Mo5 Ti2 (R-3m); ML-r²SCAN; density: 8.62 g/cm³
Ag1 Cl2 Cs1 (R-3m); ML-r²SCAN; density: 3.74 g/cm³
Ga3 Pt10 Ti7 (C2/m); ML-r²SCAN; density: 13.5 g/cm³
LaGaF6 (R-3m); ML-r²SCAN; density: 5.48 g/cm³